Estimated by a model fitted to DFT

With surrogate r2SCAN+rVV10, we obtain for the Pd(001)–YPO4(100) interface (remark: this method failed a lab check: a work of adhesion's change between two substrates) an ideal work of separation of 0.92 J m-2.